Calculated results with some random noise added

{"formula": "cubic Cu₂O (dicopper oxide)", "sg": "Pn3̄m", "case": "diffusion of interstitial Li, cuprite, q = +1", "xc": "approximate HSE", "migration barrier (in all three dimensions) [eV]": 0.06}